# Surrogate-model predictions for real and hypothetical materials

* tetragonal Ba₂Nb₅O₉(001) on cubic cesium chloride (110): ML-r²SCAN+rVV10 (remark: this method failed a lab check) work of separation 0.6 J/m²
* hexagonal trititanium aluminide (0001) on hexagonal cadmium sulfide (112̄0): ML-r²SCAN+rVV10 (remark: this method failed a lab check) work of separation 2.3 J/m²
* hexagonal rhodium monotelluride (101̄0) on TeSn(100) (Pnma): ML-r²SCAN+rVV10 (remark: this method failed a lab check) work of separation 0.5 J/m²
* tetragonal lead chlorofluoride (001) on cubic lead sulfide (110): ML-r²SCAN+rVV10 (remark: this method failed a lab check) work of separation 0.4 J/m²
* rhombohedral RbErS₂(101̄4) on cubic Ca₃PN(110): ML-r²SCAN+rVV10 (remark: this method failed a lab check) work of separation 0.8 J/m²
* Fm-3m Co2MnGe(110) on Pn-3m Cu2O(111): ML-r²SCAN+rVV10 (remark: this method failed a lab check) work of separation 2.4 J/m²
* hexagonal AuSn(101̄1) on tetragonal copper indium telluride (110): ML-r²SCAN+rVV10 (remark: this method failed a lab check) work of separation 0.9 J/m²
* Amm2 KNbO3(010) on R-3m Ba3As2O8(01-15): ML-r²SCAN+rVV10 (remark: this method failed a lab check) work of separation 1.4 J/m²